Calculated results with some random noise added

{"compound": "2H-AlN", "system": "Y(Al)–V(Al) pair", "method": "approximate HSE", "remark": "Y_Al–v_Al(+1) can rearrange into a lower defect; Y_Al–v_Al can rearrange into a lower defect; the host may rearrange around Y_Al–v_Al(+1)", "transition level above valence band (+1/0) [eV]": 0.96}
{"compound": "θ-Al2O3", "space_group": "C2/m, #12", "system": "Si(Al)–H(i) pair", "method": "approximate HSE", "remark": "at or just beyond a band edge in HSE06", "transition level above valence band (0/-2) [eV]": 6.31}
{"compound": "zinc-blende InP", "space_group": "F-43m", "system": "C on P's site next to Cd on In's site", "method": "approximate HSE", "remark": "C_P–Cd_In can rearrange into a lower defect", "binding energy (positive if they attract) (between neutral defects) [eV]": -0.19}
{"compound": "diamond cubic Si", "space_group": "Fd-3m, #227", "system": "Zn(Si)–Zn(Si) pair", "method": "approximate HSE", "transition level above valence band (+1/0) [eV]": 0.07}
{"compound": "C", "space_group": "Fd-3m", "system": "Pd migration by the interstitial mechanism, diamond-cubic, charge 0", "method": "approximate r²SCAN", "migration barrier (in all three dimensions) [eV]": 3.73}
{"compound": "tetragonal HfSiO4", "space_group": "I4_1/amd, #141", "system": "In(i) diffusion, zircon-type, +3 charge state", "method": "approximate r²SCAN", "migration barrier (along [0 0 1]) [eV]": 0.68}
{"compound": "h-BN", "space_group": "P63/mmc", "system": "N on B's site next to N on B's site", "method": "approximate HSE", "remark": "the host may rearrange around N_B–N_B(-1)", "transition level above valence band (0/-1) [eV]": 4.64}
{"compound": "wurtzite ZnO", "system": "V(O)–V(O) pair", "method": "approximate HSE", "binding energy (positive if they attract) (Fermi level at mid-gap) [eV]": 0.01}
{"compound": "hexagonal Ti", "space_group": "P6_3/mmc, #194", "system": "magnesium–vacancy pair moving on the titanium sublattice, hcp", "method": "approximate r²SCAN", "migration barrier (within the (0 0 1) plane) [eV]": 0.34}
{"compound": "bixbyite In2O3", "space_group": "Ia-3, #206", "system": "Al(In)–Al(In) pair", "method": "approximate HSE", "binding energy (positive if they attract) (Al_In(0) + Al_In(+1) → Al_In–Al_In(+1)) [eV]": -0.07}
{"compound": "ferroelectric orthorhombic HfO2", "system": "Al(Hf)–N(O) pair", "method": "approximate HSE", "transition level above valence band (+3/+1) [eV]": 2.03}
{"compound": "hexagonal La2O3", "system": "Sr(La)–Sr(La) pair", "method": "approximate HSE", "remark": "the host may rearrange around Sr_La–Sr_La(0)", "transition level below conduction band (0/-2) [eV]": 3.94}